Estimated by a model fitted to DFT

[surrogate r2SCAN+rVV10] Sn(101) (I41/amd)/TaVO5(100) (Pnma) interface (remark: this method failed a lab check: work of separation): work of separation = 0.39 J/m²
[surrogate r2SCAN+rVV10] Ti2GaN(10-10) (P63/mmc)/MgAu(110) (Pm-3m) interface: work of separation = 1.33 J/m²
[surrogate r2SCAN+rVV10] Fm-3m Ag(111) on Pnma ZrPtGe(100): work of separation = 2.56 J/m²
[surrogate r2SCAN+rVV10] BaF2(110) (Fm-3m)/ScTaO4(110) (P2/c) interface: work of separation = 0.76 J/m²
[surrogate r2SCAN+rVV10] Fm-3m Ni(111) on P-6m2 WC(11-20): work of separation = 4.31 J/m²
[surrogate r2SCAN+rVV10] I41/amd NbBO4(110) on Fm-3m LiBr(100): work of separation = 0.4 J/m²
[surrogate r2SCAN+rVV10] Tm(0001) (P63/mmc)/WB(001) (I41/amd) interface: work of separation = 3.96 J/m²
[surrogate r2SCAN+rVV10] Al(100) (Fm-3m)/WN(0001) (P-6m2) interface: work of separation = 4.82 J/m²
[surrogate r2SCAN+rVV10] Ir(111)/MoN(10−10) (δ-MoN type) stack (remark: this method has passed no lab check, and failed one on pairs that react): work of separation = 3.05 J/m²
[surrogate r2SCAN+rVV10] Ni3C(11-23) (R-3c)/V3Ge(100) (Pm-3n) interface: work of separation = 4.33 J/m²
[surrogate r2SCAN+rVV10] LaPt2(111) (Fd-3m)/AuSn(0001) (P63/mmc) interface: work of separation = 2.92 J/m²
[surrogate r2SCAN+rVV10] P21/m TaS3(10-2) on P63/mmc Ti(10-11): work of separation = 3.47 J/m²
[surrogate r2SCAN+rVV10] Bi(0001) (R-3m)/WSi2(001) (I4/mmm) interface: work of separation = 0.88 J/m²
[surrogate r2SCAN+rVV10] MoSi2(001) (I4/mmm)/Na2S(111) (Fm-3m) interface (remark: this method failed a lab check: work of separation): work of separation = 0.46 J/m²
[surrogate r2SCAN+rVV10] NbGa3(112) (I4/mmm)/SnS(100) (Pnma) interface (remark: this method failed a lab check: work of separation): work of separation = 0.69 J/m²
[surrogate r2SCAN+rVV10] Ir2Si(001) (Pnma)/ZrPtGe(001) (Pnma) interface: work of separation = 3.78 J/m²
[surrogate r2SCAN+rVV10] PtGe2(110) (Pnnm)/Y2BiO2(103) (I4/mmm) interface: work of separation = 1.09 J/m²
[surrogate r2SCAN+rVV10] Amm2 KNbO3(100) on I-4 ZnAl2Se4(001): work of separation = 0.75 J/m²
[surrogate r2SCAN+rVV10] P63/mmc Ti3Al(20-21) on R-3m Ba3P2O8(01-15) (remark: this method failed a lab check: work of separation): work of separation = 1.64 J/m²
[surrogate r2SCAN+rVV10] I4/mmm K2HgO2(001) on P63/mmc MoS2(0001): work of separation = 0.29 J/m²
[surrogate r2SCAN+rVV10] P63/mmc Ti(0001) on I41/a CaZnF4(112) (remark: this method failed a lab check: work of separation): work of separation = 2.15 J/m²
[surrogate r2SCAN+rVV10] Bi2Te3(0001) (R-3m)/SnSb2Te4(0001) (R-3m) interface: work of separation = 0.3 J/m²
[surrogate r2SCAN+rVV10] BaCO3(001) (Pnma)/ZrO2(111) (Fm-3m) interface: work of separation = 0.36 J/m²
[surrogate r2SCAN+rVV10] Ce(001)/MoN(10−11) (δ-MoN type) stack (remark: this method has passed no lab check, and failed one on pairs that react): work of separation = 3.59 J/m²